Predictions of a model fitted to DFT for materials that may not exist:

Q: What does ML-DD-RSH-CAM give for the point defect S_F in potassium magnesium fluoride in Pm-3m, No. 221 (remark: further charges may be stable)?
A: The acceptor ionization energy (0/-1) is 7.88 eV.

Task: estimate the ML-r2SCAN with HSE06 band edges result for the point defect V_Cl in gold gallium chloride (AuGaCl2) in Cc, No. 9 (remark: further charges may be stable).
Answer: acceptor ionization energy (0/-1) 1.04 eV

Task: estimate the ML-DD-RSH-CAM result for N on O's site in BaO in P63/mmc (remark: further charges may be stable).
Answer: acceptor ionization energy (0/-1) 3.22 eV

Task: estimate the ML-DD-RSH-CAM result for Sb on Se's site in Tb3CuSiSe7 in P63 (remark: further charges may be stable; 4f levels left out).
Answer: acceptor ionization energy (0/-1) 1.17 eV